Machine-learning estimates, not calculations

[ML-predicted HSE06] monoclinic Ga2O3, nearest-neighbor pair of an extra, interstitial K atom and a Be atom occupying a Ga site: binding energy (positive if they attract) (Fermi level at the host's own trapped hole's level) = 0.23 eV
[estimated HSE06] zinc-blende AlAs, Li_Al-Na_i complex: binding energy of the +1 complex = 0.38 eV
[ML-estimated HSE06] HfZrO4 (Pc), Al on Zr's site next to a vacancy of Zr, an ordered alloy: binding energy of the -3 complex = 0.64 eV
[ML-predicted HSE06 hybrid DFT] cubic C (Fd-3m), interstitial hydrogen atom adjacent to an interstitial vanadium atom (remark: shallow levels aren't counted): double donor level (2+/1+) above Ev = 0.7 eV
[ML-predicted HSE06] cuprite (Cu2O), Ga on Cu's site next to W on Cu's site (remark: shallow levels aren't counted): thermodynamic charge transition level (+2/+1) from the valence band = 0.67 eV
[ML-predicted HSE06] ZnTe (F-43m), Zr on interstitial sites in the +4 charge state, zinc-blende: energy barrier for diffusion (excluding formation) = 1.77 eV
[surrogate HSE06] 4H-SiC, Be on Si's site next to interstitial K: binding energy, neutral complex from neutral partners = 3.97 eV
[estimated HSE06] cubic In2O3, complex of an extra, interstitial Cu atom and a Li atom at an interstitial site (remark: shallow levels aren't counted): +3/+2 ionization level above the VBM = 1.05 eV